Formula & Space group & Functional & Predicted band gap [eV] \\
\hline
triclinic Sn16H12O11U & P-1, no. 2 & ML-r2SCAN+rVV10 & 0.89 \\
monoclinic SeV4O9 & Pc, no. 7 & ML-r2SCAN+U & 0.84 \\
Mn2Nb3GeS9 & P21/m & ML-DFT (PBEsol) & 0.00 \\
GeTeSe4 & P21/c & ML-r2SCAN+rVV10 & 1.21 \\
orthorhombic CaAu2Al & Cmcm, no. 63 & ML-r2SCAN meta-GGA & 0.00 \\
Y3Al3Co8Si4Ge4 & I-4m2 & ML-r2SCAN meta-GGA & 0.00 \\
Y4Ga3Al & Pmm2 & ML-r2SCAN meta-GGA & 0.00 \\
orthorhombic Cr2MnSi6 & C222, no. 21 & ML-r2SCAN meta-GGA & 0.21 \\
triclinic ordered BeAl2Si0.25Ge0.75O6 & P-1, no. 2 & ML-r2SCAN meta-GGA & 5.46 \\
Ti4Al7Pt6 & P-62m & ML-r2SCAN meta-GGA & 0.00 \\
Ca2RhPd2 & C2/m & ML-r2SCAN meta-GGA & 0.00 \\
triclinic Li20Al4Cd3In2Ga6 & P-1, no. 2 & ML-r2SCAN meta-GGA & 0.00 \\